Estimates, from a fitted model

For each compound: ML-estimated formation energy [eV/atom]; ML-estimated Debye temperature [kelvin]; ML-estimated modulus of rigidity [GPa]; ML-estimated thermal conductivity [W/(cm K)]
Sc5In3 = -0.53 290 37 0.0331
AlI4Se7 = -0.27 130 6.5 0.0076
Cs5Dy2FeF14 = -3.45 220 16 0.0118
NO3Sr2Ta (Cmcm) = -2.77 420 78 0.0265
Ca2SV3 = -0.56 340 39 0.077
IMnO3 = -1.15 280 27 0.0178
Ti13Si4 = -0.50 440 71 0.111
GeIn = 0.03 200 20 0.165
CoGeNi2 (Pm-3m) = -0.23 350 53 0.203
AlBr3HLi3O11 = -1.03 340 21 0.0120
Ba3Mo2O24Sn4W3 = -2.33 340 45 0.0265
IORh = -0.64 200 23 0.067
HoO3Sm = -3.85 400 75 0.0214
CeMn2 = -0.13 240 32 0.055
CuO5Ti2 (Cmcm) = -2.68 530 64 0.0357
Tl7AsSe6 = -0.32 110 7.5 0.00318